At the ML-r²SCAN level, tungsten-nickel-carbon amorphous alloy (60 at.% W, 23 at.% Ni and 17 at.% C) (remark: a learned potential made the glass) shows a density of 15.7 g/cm³.